Estimates for ideal, clean interfaces

Crystal & Method & Remark & Work of separation [J/m²] \\
\hline
rutile IrO$_{2}$(100)/orthorhombic NdGaO$_{3}$(100) junction & ML-estimated r2SCAN+rVV10 & this method failed a lab check: work of separation & 3.14 \\
P4/nmm SrHCl(001) on P-3m1 La2O2Se(01-11) & ML-estimated r2SCAN+rVV10 & - & 0.48 \\
orthorhombic Cu$_{2}$GeTe$_{3}$(121)/tetragonal Hf$_{2}$Ge(112) junction & ML-estimated r2SCAN+rVV10 & - & 2.64 \\
cubic Fe(100)/cubic LaN(100) junction & ML-estimated r2SCAN+rVV10 & this method failed a lab check: work of separation & 1.52 \\
trigonal Ta$_{2}$C(0001)/cubic LaTe(100) junction & ML-estimated r2SCAN+rVV10 & - & 2 \\
orthorhombic InBr(010)/ferroelectric orthorhombic HfO$_{2}$(100) junction & ML-estimated r2SCAN+rVV10 & - & 0.36 \\
cubic ZrRh$_{3}$(110)/monoclinic MoO$_{2}$(100) junction & ML-estimated r2SCAN+rVV10 & - & 2.3 \\
orthorhombic Y$_{3}$Ge$_{4}$(001)/rhombohedral InSe(0001) junction & ML-estimated r2SCAN+rVV10 & this method failed a lab check: work of separation & 0.69 \\
R-3m KSmS2(0001) on Fm-3m K2PtCl6(100) & ML-estimated r2SCAN+rVV10 & - & 0.58 \\
I4/mmm Mn3Ga(001) on Cmce CoGe2(111) & ML-estimated r2SCAN+rVV10 & - & 3.31 \\
P4/mmm MnIr(110) on C2/m CoGe(001) & ML-estimated r2SCAN+rVV10 & - & 4.31 \\
cubic GaAs(110)/defect chalcopyrite ZnAl$_{2}$Te$_{4}$(100) junction & ML-estimated r2SCAN+rVV10 & - & 0.28 \\
cubic ZrRh$_{3}$(100)/tetragonal LaCuOS(001) junction & ML-estimated r2SCAN+rVV10 & this method failed a lab check: work of separation & 2.64 \\
half-Heusler TaRuSb(110)/monoclinic Ga$_{2}$Se$_{3}$(010) junction & ML-estimated r2SCAN+rVV10 & - & 1.68 \\
cubic Fe$_{3}$O$_{4}$(110)/cubic CdS(110) junction & ML-estimated r2SCAN+rVV10 & this method failed a lab check: work of separation & 1.04 \\
hexagonal CaAgP(0001)/tetragonal PtS(100) junction & ML-estimated r2SCAN+rVV10 & - & 1.98 \\
Y(0001)/Ta$_{3}$N$_{5}$(110) stack & ML-estimated r2SCAN+rVV10 & this method failed its lab check & 2.65 \\
fcc Co(100)/α-Ti$_{2}$Se(100) junction & ML-estimated r2SCAN+rVV10 & - & 4.16 \\
cubic HfRu(111)/antifluorite Rh$_{2}$P(111) junction & ML-estimated r2SCAN+rVV10 & - & 4.04 \\
monoclinic TaSb$_{2}$(001)/cubic LaPd$_{3}$(111) junction & ML-estimated r2SCAN+rVV10 & - & 2.71 \\
R-3c Ti2O3(11-20) on Pm-3m RuAl(100) & ML-estimated r2SCAN+rVV10 & - & 3.59 \\
L12 Ni$_{3}$Si(111)/L12 ThRh$_{3}$(100) junction & ML-estimated r2SCAN+rVV10 & - & 4.33 \\
Fm-3m Ag(111) on Im-3m Li(111) & ML-estimated r2SCAN+rVV10 & - & 1.64 \\
pyrite-type RuTe$_{2}$(100)/monoclinic Ag$_{2}$SiS$_{3}$(001) junction & ML-estimated r2SCAN+rVV10 & - & 0.71 \\